Surrogate-model predictions

According to ML-predicted r²SCAN+rVV10, MoO2(10-1) [P2_1/c] covered by TmAu(111) [Pm-3m] has a work of separation per unit area of 2.56 J/m^2.
At the ML-predicted r²SCAN+rVV10 level, BaSb2O6(10-12) [P-31m] covered by Rb2Se3(010) [Cmc2_1] shows a work of separation per unit area of 0.7 J/m^2.
According to ML-predicted r²SCAN+rVV10, Ir2Si(001) [Pnma] covered by TiN(100) [Fm-3m] has a work of separation per unit area of 2.35 J/m^2.
At the ML-predicted r²SCAN+rVV10 level, Pnma NiGe(101) on Cmcm Zr3AlN(001) shows a work of separation per unit area of 3.28 J/m^2.
At the ML-predicted r²SCAN+rVV10 level, Be(0001) on top of corundum-structured In2O3(01−12) (remark: this method failed a lab check: a work of adhesion's change between two substrates) shows an interface separation energy of 2.02 J/m^2.
At the ML-predicted r²SCAN+rVV10 level, I-4 Ti3Ge(110) on P-31m Ta2N(10-10) shows a work of separation per unit area of 4.73 J/m^2.
At the ML-predicted r²SCAN+rVV10 level, Cu2MgSiSe4(010) [Pmn2_1] covered by Mg2Si(111) [Fm-3m] shows a work of separation per unit area of 0.63 J/m^2.
According to ML-predicted r²SCAN+rVV10, BaZrN2(001) [P4/nmm] covered by Ti3Al(10-10) [P6_3/mmc] (remark: this method failed a lab check: work of separation) has a work of separation per unit area of 1.15 J/m^2.
At the ML-predicted r²SCAN+rVV10 level, Ca3WO6(10-1) [P2_1/c] covered by Ir(110) [Fm-3m] (remark: this method failed a lab check: work of separation) shows a work of separation per unit area of 1.87 J/m^2.
At the ML-predicted r²SCAN+rVV10 level, P-3m1 CaMg2Sb2(0001) on P-3m1 SrMg2Sb2(0001) shows a work of separation per unit area of 1.33 J/m^2.
According to ML-predicted r²SCAN+rVV10, Sr2Nb2O7(010) [Cmc2_1] covered by InP(110) [F-43m] has a work of separation per unit area of 0.82 J/m^2.
According to ML-predicted r²SCAN+rVV10, Li(110) on top of Mo2C(101) (remark: this method has passed no lab check, and failed one on pairs that react) has an interface separation energy of 2.46 J/m^2.
According to ML-predicted r²SCAN+rVV10, CoSi2(111) [Fm-3m] covered by MnGa(001) [P4/mmm] has a work of separation per unit area of 3.55 J/m^2.
According to ML-predicted r²SCAN+rVV10, RuAl(110) on top of α-silicon nitride-structured Si3N4(0001) (remark: this method failed its lab check) has an interface separation energy of 2.21 J/m^2.
At the ML-predicted r²SCAN+rVV10 level, FeAl6(100) [Cmcm] covered by Y5Ge3(10-10) [P6_3/mcm] shows a work of separation per unit area of 2.63 J/m^2.
According to ML-predicted r²SCAN+rVV10, CoAl(110) on top of HfN(110) (remark: this method has passed no lab check, and failed one on pairs that react) has an interface separation energy of 3.45 J/m^2.